Estimates from a network trained on simulations for materials that may not exist (not simulated directly)

Calculations on monoclinic CaLaAgTe3 (space group P2_1/m) with ML-r²SCAN+rVV10 (remark: without LO-TO splitting) yield an ω_max(Γ) of 178 cm^-1.
Calculations on amorphous As16Ge28Se42Te14 with ML-r²SCAN+rVV10 (remark: a learned potential made the glass) yield a formation energy per atom of -0.08 eV per atom.
With ML-r2SCAN, we obtain for the (0 1 0) monoclinic Cu16Cd8Si8MgSe24S7 surface (space group Cm) a surface energy of 0.48 J/m2.
Calculations on La3Sn7 on top of InGaAs2 (110) with ML-r²SCAN with HSE06 band edges (remark: this method failed a lab check) yield a ΦBn of -0.09 eV.
With ML-r2SCAN, we obtain for (Ra,Ce)Ox-inserted amorphous SiO2/HfO2 at a cation dose of 10.9×10¹⁴ cm⁻² (50% Ra, 50% Ce) (remark: a learned potential made the glass; this method failed a lab check; the HfO2 is largely crystalline) a ΔVT of -0.743 V.
Calculations on triclinic V2Cu3Bi2As2O14 (space group P1) with ML-r²SCAN+U (remark: without LO-TO splitting) yield an ω_max(Γ) of 892 cm^-1.
Calculations on a Mo (110) contact to 1L GaSe with ML-r²SCAN+rVV10 with HSE06 band edges (remark: this method failed a lab check) yield a ΦBn of 0.95 eV.
Calculations on Sn on top of Ga2AsP (001) with ML-r2SCAN yield a specific interfacial energy of 0.50 J/m2.